ML-r²SCAN shifted to the HSE06 gap gives Rb2CaPu3O12 (space group P-1) an optical birefringence (λ → ∞) of 0.140. ML-r²SCAN shifted to the HSE06 gap with spin–orbit coupling predicts that Cs2BaTe2 (space group R-3m) has an optical birefringence (λ → ∞) of 0.033. ML-r²SCAN+rVV10 shifted to the HSE06 gap gives Na2MgF4 (space group I4/mmm) an optical birefringence (λ → ∞) of 0.0035. ML-r²SCAN shifted to the HSE06 gap with spin–orbit coupling gives Sr2SnTe3 (space group Immm) an optical birefringence (λ → ∞) of 0.96. ML-r²SCAN shifted to the HSE06 gap predicts that LaAg3As2S8 (space group C2/c) has an optical birefringence (λ → ∞) of 0.105. ML-r²SCAN shifted to the HSE06 gap gives ScRhW3O12 (space group P1) an optical birefringence (λ → ∞) of 0.053. ML-r²SCAN+U shifted to the HSE06 gap predicts that CoB4H2O8 (space group P-3m1) has an optical birefringence (λ → ∞) of 0.037. ML-r²SCAN+U+rVV10 shifted to the HSE06 gap predicts that CsMgCl3 (space group P63/mmc) has an optical birefringence (λ → ∞) of 0.0059. ML-r²SCAN+U shifted to the HSE06 gap gives CaSr7Mn2Ti6O24 (space group Amm2) an optical birefringence (λ → ∞) of 0.0179. ML-r²SCAN shifted to the HSE06 gap with spin–orbit coupling predicts that ZnInBiTe4 (space group I-4) has an optical birefringence (λ → ∞) of 0.131. ML-r²SCAN+U shifted to the HSE06 gap gives Na2TiCoO4 (space group I-42m) an optical birefringence (λ → ∞) of 0.036. ML-r²SCAN shifted to the HSE06 gap gives RbIrNbO6 (space group P312) an optical birefringence (λ → ∞) of 0.47. ML-r²SCAN+rVV10 shifted to the HSE06 gap predicts that MgGa4Mo8Se20 (space group R-3c) has an optical birefringence (λ → ∞) of 0.067. ML-r²SCAN shifted to the HSE06 gap gives NaBe2In3F8 (space group P-3m1) an optical birefringence (λ → ∞) of 0.063. ML-r²SCAN+U shifted to the HSE06 gap gives CaYFe4O7 (space group P21) an optical birefringence (λ → ∞) of 0.076. ML-r²SCAN shifted to the HSE06 gap with spin–orbit coupling gives Li2ZnPa2O7 (space group I4/mmm) an optical birefringence (λ → ∞) of 0.063. ML-r²SCAN+rVV10 shifted to the HSE06 gap gives BaLaAuTe3 (space group Cmcm) an optical birefringence (λ → ∞) of 0.070. ML-r²SCAN shifted to the HSE06 gap gives Ba3RaHf8Al8O32 (space group P21/c) an optical birefringence (λ → ∞) of 0.0271. ML-r²SCAN shifted to the HSE06 gap predicts that Ca2TeF2 (space group I4/mmm) has an optical birefringence (λ → ∞) of 0.193. ML-r²SCAN+U shifted to the HSE06 gap gives SrNiCo2O6 (space group Cmcm) an optical birefringence (λ → ∞) of 0.41. ML-r²SCAN+rVV10 shifted to the HSE06 gap gives PH5Ru2C9Cl6O7 (space group P-1) an optical birefringence (λ → ∞) of 0.153. ML-r²SCAN shifted to the HSE06 gap predicts that La4ZnO4TeSe2 (space group I-4m2) has an optical birefringence (λ → ∞) of 0.074. ML-r²SCAN shifted to the HSE06 gap predicts that double perovskite NaNd2IrO6 has an optical birefringence (λ → ∞) of 0.181. ML-r²SCAN+U shifted to the HSE06 gap gives LiCoAlF6 (space group P42nm) an optical birefringence (λ → ∞) of 0.0153.